Estimates for ideal, clean interfaces

rhombohedral Ni₃C(01-12)/bcc Na(111) by ML-r2SCAN+rVV10 -> work of separation per unit area 1.68 J/m²
B1 NaI(100)/orthorhombic BaTiO₃(100) by ML-r2SCAN+rVV10 -> work of separation per unit area 0.42 J/m²
CsCl-type SmRh(111)/tetragonal KAgO(101) by ML-r2SCAN+rVV10 (remark: this method failed a lab check: work of separation) -> work of separation per unit area 1.37 J/m²
Im-3m W(110) on P63/mmc Ti2AlN(0001) by ML-r2SCAN+rVV10 -> work of separation per unit area 6.09 J/m²
P-6m2 NbN(10-11) on I4/mmm In(101) by ML-r2SCAN+rVV10 -> work of separation per unit area 2.59 J/m²
orthorhombic Co₂Si(100)/tetragonal NbPd₃(001) by ML-r2SCAN+rVV10 -> work of separation per unit area 5.11 J/m²
hexagonal MgB₂(10-10)/tetragonal V₈N(100) by ML-r2SCAN+rVV10 -> work of separation per unit area 6.24 J/m²
Rh(001) on N-ended TaN(0001) (tungsten carbide structure) by ML-r2SCAN+rVV10 (remark: this method has passed no lab check, and failed one on pairs that react) -> interface separation energy 3.75 J/m²
Im-3m Ta(110) on P42/mnm MnF2(110) by ML-r2SCAN+rVV10 (remark: this method failed a lab check: work of separation) -> work of separation per unit area 2.03 J/m²
P4/mmm CoPt(001) on Pmmn TaNi3(010) by ML-r2SCAN+rVV10 -> work of separation per unit area 4.65 J/m²
hexagonal Nb₂GaC(0001)/cuprite Cu₂O(111) by ML-r2SCAN+rVV10 (remark: this method failed a lab check: work of separation) -> work of separation per unit area 4.1 J/m²
B2 HoRh(111)/cubic CuI(111)B by ML-r2SCAN+rVV10 (remark: this method failed a lab check: work of separation) -> work of separation per unit area 1.62 J/m²